{"compound": "intermetallic Cs2Sr9Sn6Pb3", "space_group": "P-1", "method": "ML-r²SCAN", "hole mass [m_e]": 1.44}
{"compound": "RbLu(SO4)2", "space_group": "P-3", "method": "ML-r²SCAN", "hole mass [m_e]": 9.0}